Surrogate-model predictions

Within ML-predicted r2SCAN+rVV10, the Mg (0001)–rutile-structured SnO2 (110) interface (remark: this method failed a lab check: a work of adhesion's change between two substrates) is found to have a work of separation of 2.56 J/m².
Within ML-predicted r2SCAN+rVV10, a film of BaMoO4 (001) (I4_1/a) on Ba2ZnN2 (001) (I4/mmm) is found to have a work of separation of 0.79 J/m².
a film of MgAu (111) (Pm-3m) on Y2C (0001) (R-3m) was studied in ML-predicted r2SCAN+rVV10, where its work of separation equals 2.42 J/m².
Within ML-predicted r2SCAN+rVV10, a film of GaGeTe (0001) (R-3m) on AgLaOS (001) (P4/nmm) is found to have a work of separation of 0.6 J/m².
Within ML-predicted r2SCAN+rVV10, a film of AlGaAs2 (100) (P-4m2) [zincblende (110)] on Ag3PS4 (100) (Pmn2_1) is found to have a work of separation of 0.56 J/m².
Within ML-predicted r2SCAN+rVV10, a film of Co2FeAl (100) (Fm-3m) on Rh (100) (Fm-3m) is found to have a work of separation of 4.81 J/m².
Within ML-predicted r2SCAN+rVV10, a film of Ni (100) (Fm-3m) on Ca2Ta2O7 (100) (Fd-3m) (remark: this method failed a lab check: work of separation) is found to have a work of separation of 1.11 J/m².
Pnma PdGe(011) on Fm-3m Pt(100) was studied in ML-predicted r2SCAN+rVV10, where its work of separation equals 3.59 J/m².
a film of LuS (100) (Fm-3m) on La2Sn2O7 (100) (Fd-3m) was studied in ML-predicted r2SCAN+rVV10 (remark: this method failed a lab check: work of separation), where its work of separation equals 3.64 J/m².
Within ML-predicted r2SCAN+rVV10, a film of InTaO4 (110) (P2/c) on La2Hf2O7 (110) (Fd-3m) is found to have a work of separation of 1.56 J/m².
C2/m CuAl(001) on Pm-3m SrTl(111) was studied in ML-predicted r2SCAN+rVV10, where its work of separation equals 1.94 J/m².
the Sr (001)–Al-terminated γ-LiAlO2-structured LiAlO2 (101) interface was studied in ML-predicted r2SCAN+rVV10 (remark: this method failed a lab check: a work of adhesion's change between two substrates), where its work of separation equals 1.63 J/m².
Within ML-predicted r2SCAN+rVV10, a film of Si2CN4 (100) (Aea2) on SrTe (100) (Fm-3m) is found to have a work of separation of 0.73 J/m².
Fm-3m NbN(100) on Fm-3m K2PdCl6(100) was studied in ML-predicted r2SCAN+rVV10 (remark: this method failed a lab check: work of separation), where its work of separation equals 0.6 J/m².
a film of Tb (0001) (P6_3/mmc) on Nb5N6 (0001) (P6_3/mcm) was studied in ML-predicted r2SCAN+rVV10, where its work of separation equals 3.62 J/m².
Within ML-predicted r2SCAN+rVV10, I4/mmm Rb2HgO2(001) on P42/mnm MgSb2O6(100) is found to have a work of separation of 0.4 J/m².
Within ML-predicted r2SCAN+rVV10, a film of NiF2 (100) (P4_2/mnm) on TiO2 (100) (P4_2/mnm) is found to have a work of separation of 2.18 J/m².
a film of Ti (10-10) (P6_3/mmc) on Nb2B3 (010) (Cmcm) was studied in ML-predicted r2SCAN+rVV10, where its work of separation equals 4.5 J/m².
a film of PtSi (100) (Pnma) on BaNb4O6 (001) (P4/mmm) was studied in ML-predicted r2SCAN+rVV10, where its work of separation equals 1.72 J/m².
P4/mmm NbIr(110) on Cmce Ba2PdF6(100) was studied in ML-predicted r2SCAN+rVV10 (remark: this method failed a lab check: work of separation), where its work of separation equals 1.76 J/m².
Within ML-predicted r2SCAN+rVV10, a film of WB (112) (I4_1/amd) on NaCl (100) (Fm-3m) (remark: this method failed a lab check: work of separation) is found to have a work of separation of 0.48 J/m².
Fm-3m MgO(100) on P-3m1 BaMg2P2(10-11) was studied in ML-predicted r2SCAN+rVV10, where its work of separation equals 0.5 J/m².
the Pb (001)–BaO-terminated cubic perovskite-structured BaTiO3 (001) interface was studied in ML-predicted r2SCAN+rVV10 (remark: this method failed a lab check: a work of adhesion's change between two substrates), where its work of separation equals 0.4 J/m².
Sr(001) on PtCoO2(11−20) (delafossite structure) was studied in ML-predicted r2SCAN+rVV10 (remark: this method has passed no lab check, and failed one on pairs that react), where its work of separation equals 2.56 J/m².